Surrogate-model predictions

According to estimated r2SCAN+rVV10, F-43m Li2AgSb(100) on Ibam Ba2ZnAs2(010) has a work of separation of 1.04 J/m².
At the estimated r2SCAN+rVV10 level, CrB$_4$(001) [Pnnm] on top of SiO$_2$(10$\bar{1}$0) [P3$_2$21] (remark: this method failed a lab check: work of separation) shows a work of separation of 2.98 J/m².
At the estimated r2SCAN+rVV10 level, Ni$_3$S$_2$(01$\bar{1}$2) [R32] on top of Pt(100) [Fm$\bar{3}$m] shows a work of separation of 3.54 J/m².
At the estimated r2SCAN+rVV10 level, YGe$_3$(010) [Cmcm] on top of Si(100) [Fd$\bar{3}$m] (remark: this method failed a lab check: work of separation) shows a work of separation of 3.19 J/m².
According to estimated r2SCAN+rVV10, I41md NbAs(001) on Pm-3m NbRh3(110) has a work of separation of 4.75 J/m².
According to estimated r2SCAN+rVV10, Ta$_2$GaC(0001) [P6$_3$/mmc] on top of ZnSe(111)A [F$\bar{4}$3m] (remark: this method failed a lab check: work of separation) has a work of separation of 2.17 J/m².
At the estimated r2SCAN+rVV10 level, Fm-3m Rh(110) on Pnma Ru4Si3(001) shows a work of separation of 4.43 J/m².
According to estimated r2SCAN+rVV10, Cs$_2$Se$_3$(010) [Cmc2$_1$] on top of ZnAs$_2$(100) [P2$_1$/c] has a work of separation of 0.45 J/m².
According to estimated r2SCAN+rVV10, LaVO$_4$(010) [P2$_1$/c] on top of BaAu$_2$P$_4$(001) [Fddd] has a work of separation of 0.47 J/m².
According to estimated r2SCAN+rVV10, Mg$_2$GeO$_4$(110) [Fd$\bar{3}$m] on top of ZnCr$_2$O$_4$(110) [Fd$\bar{3}$m] has a work of separation of 4.18 J/m².
At the estimated r2SCAN+rVV10 level, TiO(20$\bar{1}$) [C2/m] on top of TaN(100) [Fm$\bar{3}$m] shows a work of separation of 1.78 J/m².
According to estimated r2SCAN+rVV10, R-3m PdCoO2(01-12) on I-42d CdSnAs2(101) (remark: this method failed a lab check: work of separation) has a work of separation of 0.76 J/m².